A fitted model's guesses for materials that may not exist (not calculations).

Q: What does ML-DFT (r2SCAN) give for amorphous Si₂₅.₁Ti₇Al₄.₈O₄₆N₁₇ (remark: a learned potential made the glass)?
A: The estimated gap with tail states is 2.07 eV.

Q: What does ML-r2SCAN+rVV10 give for cubic Cs₈Sn₆Ge₂Te₅S₁₅ [I23]?
A: The hole mass is 6.9 m_e.

Q: What does ML-hybrid DFT (HSE06) give for Ba5Mg4Si4 [I4/m]?
A: The estimated band gap is 0.00 eV.

Q: What does ML-hybrid DFT (HSE06) give for cubic MgZn₃Te₄ [P4̄3m]?
A: The formation energy is -0.70 eV/atom.

Task: estimate the ML-hybrid DFT (HSE06) result for Sr24MgIr7O48 [P-1].
Answer: estimated band gap 0.37 eV

Task: estimate the ML-r2SCAN+rVV10 with HSE06 band edges result for the ScAlN₂(110) [wurtzite (10-10)]/AgAlSe₂(101) interface.
Answer: valence offset (film less substrate) -0.69 eV

Task: estimate the ML-DFT (r2SCAN) result for amorphous Y₂₆.₈Ti₁₅.₇O₂₉.₃N₂₈.₂ (remark: a learned potential made the glass).
Answer: static dielectric constant 23.7

Task: estimate the ML-r2SCAN+rVV10 result for SrGa₄(101) on top of AlGaN₂(010) [wurtzite (10-10)], fit 2 (remark: this method failed a lab check).
Answer: work of separation 1.74 J/m²

Q: What does ML-DFT (r2SCAN) give for amorphous FeCoP (atomic ratio Fe:Co:P = 69:17:14) (remark: a learned potential made the glass; the modulus is about 15% above a fully relaxed glass's)?
A: The Young's modulus is 150 GPa.

Task: estimate the ML-r2SCAN+U+rVV10 result for FrSrNiCl5 [R-3].
Answer: estimated band gap 3.54 eV

Task: estimate the ML-r2SCAN+rVV10 result for Sr₃P₄(110) on top of HgCdTe₂(100) [zincblende (110)] (remark: this method failed a lab check).
Answer: work of separation 0.74 J/m²

Q: What does ML-r2SCAN+U+rVV10 give for Ca16V15MoO48 [Cmm2]?
A: The bulk modulus is 187 GPa.

Q: What does ML-DFT (r2SCAN) give for the (061) surface of Cu2Ag [Cmcm]?
A: The surface energy is 1.23 J/m2.

Task: estimate the ML-DFT (r2SCAN) result for orthorhombic Ti₈NbIn₃Ga₅Cu [Pmm2].
Answer: shear modulus 64 GPa

Task: estimate the ML-r2SCAN with HSE06 band edges result for the point defect Ba_Cd in cubic BaCd₃F₈ [Pm3̄m] (under the most favorable growth conditions for the defect) (remark: further charges may be stable).
Answer: formation energy with Fermi level in mid gap 0.90 eV

Q: What does ML-r2SCAN+rVV10 give for the orthorhombic CaSbTe (012) surface [Pnma]?
A: The surface energy is 0.54 J/m2.

Task: estimate the ML-hybrid DFT (HSE06) result for orthorhombic BaSrLaAlO₅ [Pbcm].
Answer: formation energy -3.14 eV/atom

Q: What does ML-r2SCAN+rVV10 give for CdGeAs₂(101) on top of ScAl₃C₃(0001) (remark: this method failed a lab check)?
A: The work of separation is 1.70 J/m².

Task: estimate the ML-r2SCAN+rVV10 with HSE06 band edges result for a film of YAg(111) on HfS₂(0001) (remark: this method failed a lab check).
Answer: electron barrier 0.26 eV

Q: What does ML-r2SCAN+rVV10 give for NaMgF₃(101) on top of rhombohedral Ga₂O₃(011̄2) (remark: this method failed a lab check)?
A: The work of separation is 1.46 J/m².

Task: estimate the ML-DFT (r2SCAN) result for orthorhombic KNaNiP₂ [Fmmm].
Answer: shear modulus 16.9 GPa

Task: estimate the ML-r2SCAN+rVV10 result for VIr₃(100) on top of La₂Si₂O₇(011) (remark: this method failed a lab check).
Answer: work of separation 1.31 J/m²

Q: What does ML-DFT (r2SCAN) give for the (010) surface of Y2RhFe7 [Cmmm]?
A: The work function is 3.43 eV.

Task: estimate the ML model of a learned potential result for amorphous Y₁₇.₃Si₁₅.₈La₃.₇O₆₃.₂.
Answer: density 4.24 g/cm³